Estimated by a model fitted to DFT

ferroelectric orthorhombic HfO2, W at a site normally held by Hf directly beside a single Br atom replacing O / estimated HSE06 / stabilization energy of the pair in Br_O(+1) + W_Hf(-3) → Br_O–W_Hf(-2) 1.62 eV